# Learned estimates of DFT results for real and hypothetical materials (not first-principles results)

crystal; space group; case; method; remark; result
orthorhombic CH4InI3; Pnma, #62; -; ML-r2SCAN+rVV10; -; estimated band gap 2.72 eV
triclinic Mg2Sn3O8; P-1, #2; -; ML-r²SCAN; without LO-TO splitting; top optical phonon 692 cm-1
tetragonal Sr3Y2(SeO3)6; I-42m, #121; -; ML-r2SCAN+U and HSE06; -; electronic permittivity 3.18
cubic Ag3VS4; P-43m, #215; Ag–V antisite pair, charge: 0; ML-r²SCAN; -; energy to exchange two nearby atoms 3.09 eV